# Values estimated by a neural network for possibly hypothetical materials (not simulated directly)

With ML-r2SCAN+rVV10 with HSE06 band edges, we obtain for monolayer SnSe2 on Sn(100) (remark: this method failed a lab check) an n-SBH of 0.1 eV. Calculations on 1L-GeSe/Ta(110) with ML-r2SCAN+rVV10 with HSE06 band edges (remark: this method failed a lab check) yield an n-SBH of 1.1 eV. With ML-r2SCAN+rVV10 with HSE06 band edges, we obtain for monolayer PbI2 on Bi(01-12) (remark: this method failed a lab check) an n-SBH of -0.1 eV. With ML-r2SCAN+rVV10 with HSE06 band edges, we obtain for 1L-arsenene/Cd(0001) (remark: this method failed a lab check) an n-SBH of 0.5 eV. With ML-r2SCAN+rVV10 with HSE06 band edges, we obtain for 1L-SnO/Pd(100) (remark: this method failed a lab check) an n-SBH of 2.1 eV. With ML-r2SCAN+rVV10 with HSE06 band edges, we obtain for 1L-MoSe₂/HfSiS (remark: this method failed a lab check) an n-SBH of 1.0 eV. With ML-r2SCAN+rVV10 with HSE06 band edges, we obtain for monolayer WSSe (Se side down) on Tl(10-10) (remark: this method failed a lab check) an n-SBH of 0.6 eV. Calculations on 1L-PtTe₂/Pd(111) with ML-r2SCAN+rVV10 with HSE06 band edges (remark: this method failed a lab check) yield an n-SBH of 1.0 eV.